Learned estimates of DFT results

| formula | space group | method | remark | result |
|---|---|---|---|---|
| Cs2TaO3F | I4mm | ML-r2SCAN | - | estimated Eg^dir 3.6 eV |
| cubic BaS(100)/trigonal CaMg2As2(0001) stack | - | ML-r2SCAN+rVV10 | - | dipole-induced potential shift at the interface -1.0 eV |
| amorphous K33Si28B23Al16 oxide | - | ML-r2SCAN+rVV10 | a learned potential made the glass | mean cationic coordination number ⟨CN⟩ 4.7 |
| RbGdBeF6 | P21/c | ML-r2SCAN | - | phonon contribution to the Helmholtz free energy (T = 50 K) 55 meV per atom |